Values estimated by a neural network for real and hypothetical materials

| formula | space group | functional | result |
|---|---|---|---|
| C₂₄H₂₄I₂S₂Si₂ | P1̄, triclinic | ML-r²SCAN + SOC | valence-band spin splitting Δv 0.00 meV |
| Sm2ScMn6Sb3 | P31m | ML-r2SCAN meta-GGA | T_vis of a 10 nm film 32.6 % |